Surrogate-model predictions

When a film of hexagonal Ta$_2$AlC(0001) on cubic LaRu$_2$(110) is calculated with ML-r²SCAN+rVV10, the work per unit area to separate the interface into two free surfaces is 4.82 J/m².
We ran ML-r²SCAN+rVV10 on a film of orthorhombic BiVO$_4$(010) on 4H SiC(11-20) and found that its work per unit area to separate the interface into two free surfaces is 2.89 J/m².
We ran ML-r²SCAN+rVV10 on a film of cubic ScPtSb(100) on tetragonal Ca$_4$P$_2$O(001) and found that its work per unit area to separate the interface into two free surfaces is 1.58 J/m².
We ran ML-r²SCAN+rVV10 on a film of tetragonal CuInTe$_2$(001) on tetragonal MgF$_2$(100) and found that its work per unit area to separate the interface into two free surfaces is 0.26 J/m².
When a film of hexagonal ZrNi$_3$(10-10) on tetragonal Hf$_2$Ge(211) is calculated with ML-r²SCAN+rVV10, the work per unit area to separate the interface into two free surfaces is 4.24 J/m².
We ran ML-r²SCAN+rVV10 on Cmcm CaTi2O4(001) on I-42m NiSi3P4(102) (remark: this method failed a lab check: work of separation) and found that its work per unit area to separate the interface into two free surfaces is 1.58 J/m².
We ran ML-r²SCAN+rVV10 on a film of tetragonal InGaAs$_2$(100) [zincblende (110)] on cubic Rb$_2$PbCl$_6$(110) and found that its work per unit area to separate the interface into two free surfaces is 0.77 J/m².
When a film of hexagonal Zr(0001) on orthorhombic SrZnO$_2$(001) is calculated with ML-r²SCAN+rVV10 (remark: this method failed a lab check: work of separation), the work per unit area to separate the interface into two free surfaces is 4.01 J/m².